tetragonal La2Ru [P4/mmm] was studied in ML-DFT-r2SCAN, where its minimum plasma energy ħω_p equals 2.71 eV.
Within ML-r2SCAN+U, monoclinic Ni2SO4 [C2/c] is found to have a m_pol (holes) of 4.8 m_0.